Surrogate-model predictions (not first-principles results).

non-crystalline Si0.52Y0.48Ox; ML-r²SCAN+rVV10 (remark: a learned potential made the glass); average number of nearest neighbors per cation 5.26
non-crystalline B0.52Ti0.42Zn0.06Ox; ML-r²SCAN+rVV10 (remark: a learned potential made the glass); average number of nearest neighbors per cation 4.20
amorphous Mg48In23Ge20Ga9 oxide; ML-r²SCAN+rVV10 (remark: a learned potential made the glass); average number of nearest neighbors per cation 4.92
non-crystalline Hf0.5Sr0.31Mg0.19Ox; ML-r²SCAN+rVV10 (remark: a learned potential made the glass); average number of nearest neighbors per cation 5.97